Machine-learning estimates, not calculations

Task: estimate the estimated r2SCAN+rVV10 result for SiTe$_2$(0001) covered by PdGa(110).
Answer: work of separation W$_{sep}$ 1.23 J/m^2

Task: estimate the estimated r2SCAN+rVV10 result for Pnma HfSi(001) on Pnma TiSi(210).
Answer: work of separation W$_{sep}$ 2.32 J/m^2